compound; functional; remark; result
In0.6875Al0.25Ga0.0625As–In0.5625Al0.4375As heterointerface on a (001) InAs substrate; ML-HSE06 with spin–orbit coupling; this method failed a lab check; conduction band offset of In0.5625Al0.4375As with respect to In0.6875Al0.25Ga0.0625As 0.24 eV
AlSb–In0.125Al0.875P0.1875Sb0.8125 heterointerface on a (001) ZnTe substrate; ML-HSE06 with spin–orbit coupling; this method failed a lab check; conduction band offset of In0.125Al0.875P0.1875Sb0.8125 with respect to AlSb -0.10 eV